tin monoselenide (#62), F substitutional on Se (FSe), under the most favorable growth conditions for the defect | ML-r2SCAN+rVV10 with HSE06 band edges (remark: further charges may be stable) | midgap formation energy 0.86 eV
scandium vanadate (#88), Bi substitutional on vanadium (Bi_V) | an ML model of the study of a defect (r2SCAN, against HSE06's band edges) (remark: further charges may be stable) | energy of formation of the defect with the Fermi energy at the gap centre, in the growth limit that favours it 3.10 eV
SrO (Fm-3m), interstitial H, in the growth that favours it most | ML-r2SCAN with HSE06 band edges (remark: further charges may be stable) | midgap formation energy 1.16 eV
BaTe3 (P-421m), As on Te's site, in the growth that favours it most | ML-r2SCAN+rVV10 with HSE06 band edges (remark: further charges may be stable) | midgap formation energy 0.61 eV
Sc2(TeO3)3 (P3c1), interstitial O, in the growth that favours it most | ML-r2SCAN with HSE06 band edges (remark: further charges may be stable) | midgap formation energy 1.17 eV
scandium(III) selenide (#70), Cl substitutional on Se (ClSe), under the most favorable growth conditions for the defect | ML-r2SCAN with HSE06 band edges (remark: further charges may be stable) | midgap formation energy -0.33 eV
MgCdSn₂As₄ (#82), Fe substitutional on Sn (FeSn), under the most favorable growth conditions for the defect | ML-r2SCAN+rVV10 with HSE06 band edges (remark: further charges may be stable) | midgap formation energy 1.70 eV
lutetium tantalate (#13), N substitutional on O (NO), under the most favorable growth conditions for the defect | ML-r2SCAN with HSE06 band edges (remark: further charges may be stable) | midgap formation energy 1.35 eV
ZnZrN₂ (#33), Ti substitutional on Zr (TiZr) | an ML model of the study of a defect (r2SCAN, against HSE06's band edges) (remark: further charges may be stable) | energy of formation of the defect with the Fermi energy at the gap centre, in the growth limit that favours it 0.20 eV
Hf₃GeO₈ (#215), Mg substitutional on Hf (MgHf), under the most favorable growth conditions for the defect | ML-r2SCAN with HSE06 band edges (remark: further charges may be stable) | midgap formation energy 0.24 eV
BaC₅O₁₁ (#14), interstitial C (Cᵢ), under the most favorable growth conditions for the defect | ML-r2SCAN with HSE06 band edges (remark: further charges may be stable) | midgap formation energy 4.23 eV
silica (#15), H in an interstitial position (Hᵢ), under the most favorable growth conditions for the defect | ML-r2SCAN with HSE06 band edges (remark: further charges may be stable) | midgap formation energy 1.98 eV
Cd2SnSiAs4 (I-4), Ni on Sn's site, in the growth that favours it most | ML-r2SCAN with HSE06 band edges (remark: further charges may be stable) | midgap formation energy 1.83 eV
ZnSiP2 (I-42d), Fe on Zn's site, in the growth that favours it most | ML-r2SCAN with HSE06 band edges (remark: further charges may be stable) | midgap formation energy 0.95 eV
GaAl₃O₆ (#148), Te in an interstitial position (Teᵢ) | an ML model of the study of a defect (r2SCAN, against HSE06's band edges) (remark: further charges may be stable) | energy of formation of the defect with the Fermi energy at the gap centre, in the growth limit that favours it 8.67 eV
CaZnSnAs₂ (#36), As vacancy (VAs), under the most favorable growth conditions for the defect | ML-r2SCAN+rVV10 with HSE06 band edges (remark: further charges may be stable) | midgap formation energy 1.65 eV
cadmium osmate (#227), Os vacancy (VOs), under the most favorable growth conditions for the defect | ML-r2SCAN with HSE06 band edges (remark: further charges may be stable) | midgap formation energy 4.67 eV
Cd₃ZnTe₄ (#121), interstitial Te (Teᵢ), under the most favorable growth conditions for the defect | ML-r2SCAN+rVV10 with HSE06 band edges (remark: further charges may be stable) | midgap formation energy 1.78 eV
CaFeF₄ (#36), interstitial Fe (Feᵢ), under the most favorable growth conditions for the defect | ML-r2SCAN with HSE06 band edges (remark: further charges may be stable) | midgap formation energy 2.78 eV
CaHfN2 (Pbca), N on Hf's site, in the growth that favours it most | ML-r2SCAN with HSE06 band edges (remark: further charges may be stable) | midgap formation energy 6.58 eV
Ba2GeO4 (Pna21), O vacancy, in the growth that favours it most | ML-r2SCAN with HSE06 band edges (remark: further charges may be stable) | midgap formation energy 0.38 eV
Sr₇Hf(BO₃)₆ (#148), Tm substitutional on Sr (TmSr), under the most favorable growth conditions for the defect | ML-r2SCAN with HSE06 band edges (remark: further charges may be stable) | midgap formation energy -0.56 eV
Hf3SiO8 (I-42m), S on O's site, in the growth that favours it most | ML-r2SCAN with HSE06 band edges (remark: further charges may be stable) | midgap formation energy 1.96 eV